Rough figures, taken from calculations and perturbed at random

We ran approximate DFT-HSE06 on a fluorine–nitrogen defect pair (F_O–N_O) in o-HfO₂ (space group Pca2₁, #29) and found that its (2+/1+) CTL above the VBM is 2.02 eV.